Calculated results with some random noise added

polar orthorhombic HfO2, La replacing a Hf atom paired with a Si atom occupying a Hf site
functional: approximate HSE06
transition level above valence band (0/-1): 0.93 eV

wurtzite GaN in P63mc, substitutional B on the Ga site and interstitial F on neighbouring sites
functional: approximate HSE06
remark: B_Ga–F_i can rearrange into a lower defect
0/-1 level relative to the VBM: 2.06 eV